Crystal & Symmetry & Method & Predicted E$_{onset}$ − E$_{g}$ [eV] \\
\hline
monoclinic Th$_{2}$TiSe$_{6}$ & No. 12 & ML-r²SCAN+rVV10 shifted to the HSE06 gap & 0.188 \\
orthorhombic KTlH$_{2}$Cl$_{4}$ & No. 23 & ML-r²SCAN shifted to the HSE06 gap+SOC & 0.108 \\